non-crystalline arsenic-selenium (35 at.% As and 65 at.% Se); ML-r2SCAN+rVV10 (remark: a learned potential made the glass); volumetric mass density 4.39 g/cm³